Estimates, from a fitted model

For each compound: ML-estimated highest phonon frequency [cm⁻¹]; ML-estimated thermal conductivity [W/(cm K)]; ML-estimated indentation hardness [GPa]; ML-estimated formation enthalpy [eV/atom]; ML-estimated Debye temperature [kelvins]
BSe: 1045, 0.80, 5.5, -0.39, 340
S2TeY2: 295, 0.0272, 2.80, -2.16, 250
NbPt: 207, 0.458, 4.58, -0.62, 360
Al3Bi4NdO12: 796, 0.0156, 6.6, -2.38, 360
Bi2CaGe2O11Sc2: 850, 0.0155, 6.4, -2.46, 390
SrIr0.95Pt0.05O3: 660, 0.0251, 9.4, -1.87, 330
CN2Sm: 1957, 0.0397, 6.5, -1.05, 340
CrNa2O5S: 1193, 0.0218, 4.29, -2.05, 430
O7Sc2Ti2: 818, 0.0324, 11.0, -3.56, 660
CoSe3: 295, 0.0333, 4.38, -0.34, 330
Cl3N: 995, 0.0158, 0.53, 0.09, 160
C2Pt: 1287, 0.51, 16.6, 0.34, 380
GaAs0.09P0.91: 380, 0.316, 8.7, -0.51, 430
Cl3N2NaTi2: 759, 0.0376, 2.88, -1.71, 310
Ta1.5V0.5C0.985: 682, 0.414, 10.6, -0.63, 440
Br6HfK2: 231, 0.0067, 0.61, -1.89, 140
C2KRh: 1860, 0.084, 4.23, 0.08, 260
BaO3Sc: 573, 0.052, 7.3, -3.29, 450
Ca0.74Sr0.26ZnO2: 644, 0.0271, 5.7, -2.51, 430
B2HN3SeZr: 2860, 0.075, 6.7, -1.09, 370
O6SrW2Zn: 775, 0.0278, 10.2, -2.30, 410
B4In3O12Y: 1338, 0.0469, 8.3, -2.58, 510
Nd3Nb3Zn2O14 (R-3m): 833, 0.0140, 8.0, -3.08, 420
Ge3H24Ho2K6: 1769, 0.0142, 1.75, -0.27, 300